Properties predicted by machine learning (not calculations).

At the ML-r2SCAN meta-GGA level, Ru$_{2}$Ni$_{4}$FeGe (P4/mmm) shows a shear modulus G of 86 GPa.
At the ML-r2SCAN+U level, MnNaAs$_{2}$O$_{7}$ (C2) shows an E$_{form}$ of -1.7 eV/atom.
At the ML-r2SCAN+U level, In$_{4}$CrNaO$_{10}$ (P4/ncc) shows an estimated energy gap of 0.5 eV.
According to ML-r2SCAN+U, Al$_{4}$NiMgO$_{8}$(10$\bar{1}$1) (R3m) (from the bulk band edges) has an IP of 5.1 eV.
At the ML-HSE06 + SOC level, a Ge/MgSe heterostructure, (001) orientation, at the in-plane lattice constant of InP (remark: this method failed a lab check) shows a ΔE$_{c}$ (MgSe relative to Ge) of 0.8 eV.
According to ML-r2SCAN+rVV10 with HSE06 band edges, SrMnO$_{3}$(111) [Pm$\bar{3}$m] on ZnO(10$\bar{1}$0) [P6$_{3}$mc] has a ΔE$_{v}$ (SrMnO$_{3}$ relative to ZnO) of 0.1 eV.
At the ML-r2SCAN+U level, Cu$_{7}$Ba$_{5}$K$_{7}$O$_{12}$ (C2/m) shows an average electron effective mass of 1.1 m_0.
At the ML-r2SCAN+U level, Fe$_{2}$YCa$_{3}$O$_{9}$ (P$\bar{3}$m1) shows an estimated energy gap of 0.0 eV.
According to ML-r2SCAN meta-GGA, Sr3NdMg4BiO11 (P21/c) (at 300 K) has a phonon thermal conductivity of the isotopically pure crystal of 2.7 W/(m K).
At the ML model of a dielectric-dependent hybrid + SOC level, a β-Al$_{0.25}$In$_{0.5}$Ga$_{1.25}$O$_{3}$/β-Al$_{0.75}$In$_{0.5}$Ga$_{0.75}$O$_{3}$ heterostructure, (010) orientation, at the in-plane lattice constant of β-Al$_{0.5}$In$_{0.5}$GaO$_{3}$ (remark: this method failed a lab check) shows a ΔE$_{c}$ (β-Al$_{0.75}$In$_{0.5}$Ga$_{0.75}$O$_{3}$ relative to β-Al$_{0.25}$In$_{0.5}$Ga$_{1.25}$O$_{3}$) of 0.3 eV.
At the ML-r2SCAN meta-GGA level, MnNb$_{8}$ (C2/m) shows an electrical resistivity at 300 K of 38 uOhm cm.
According to ML-r2SCAN meta-GGA, HgMg$_{2}$BiK$_{7}$TeO$_{12}$ (P2) (temperature: 300) has an average LTC at room temperature excluding isotope scattering, from r2SCAN Boltzmann transport calculations of 1.7 W/(m K).
At the ML-r2SCAN with hybrid band edges level, amorphous Lu$_{0.5}$Si$_{0.5}$N$_{1.17}$ on a ML MoTe$_{2}$ substrate (remark: a learned potential made the glass; this method failed a lab check) shows a ΔE$_{c}$ (Lu$_{0.5}$Si$_{0.5}$N$_{1.17}$ relative to MoTe$_{2}$) of 1.5 eV.
At the ML-r2SCAN+rVV10 level, the (131) surface of Li3AlSb2 (Cmce) shows a specific surface energy of 0.6 J/m².
According to ML-r2SCAN meta-GGA, amorphous SiO2/HfO2 with an oxide layer of 50% Sn and 50% Nd (remark: a learned potential made the glass; this method failed a lab check; the HfO2 is largely crystalline) has a threshold-voltage change (ΔV$_{TH}$) of -0.31 V.
According to ML-r2SCAN meta-GGA, IrNi$_{9}$Fe$_{3}$ZnZr (C2/c) has a shear modulus G of 80 GPa.